All values below are estimates from a machine-learned model of what the named method would give, not calculations or measurements. Some random noise has been added.

The table lists the ML-r2SCAN interfacial segregation energy (energy at the preferred interface site, taking the semiconductor interior as zero) for the Se_Si substitutional defect located at the SiGe(001)/amorphous Al0.9Mg0.1O1.45 boundary (remark: an idealized interface; a learned potential made the glass) as -1.7 eV.
If ML-HSE06 is used for the complex formed when one Pt atom in an interstitial position joins a vacant site bordered by one Be in substitutional positions in Si (Fd-3m) (remark: all defects neutral), the resulting incremental interstitial binding energy is 4.9 eV.
Here the relaxed separation energy per unit area for Sn(100) on Co-ended FeSi-type CoSi(111) with Ti at 8.3 atoms per nm² trapped beneath the film (remark: not checked against measurements) is given by ML-r2SCAN as 2.35 J/m².
Question: For germanium containing one W atom in an interstitial position and the Cl interstitial as nearest neighbours, what is the pair dissociation energy (energy needed to split the neutral pair into isolated neutral defects) in ML-HSE06? Answer: 0.4 eV.
The entry for a single O interstitial at the interface between amorphous HfO2 and Si3Ge(001) (remark: an idealized interface; a learned potential made the glass) records the ML-r2SCAN solute segregation energy (energy with the dopant at its preferred interface site less that with it in the semiconductor) as about -1.1 eV.
The ML-HSE06 functional places the binding energy for the 1NN complex of a single In atom replacing Ge with the Li_Si substitutional defect in SiGe, ordered as zinc blende (the real alloy is random) (remark: all defects neutral) at 1.2 eV.
